Estimated by a model fitted to DFT

## Bi4Te3(10-14)/Na2S(111)
estimated r²SCAN+rVV10 results
work of separation: 0.3 J/m²

## CuAl2(101)/Ca2Si(100)
estimated r²SCAN+rVV10 results
remark: this method failed a lab check: work of separation
work of separation: 1.29 J/m²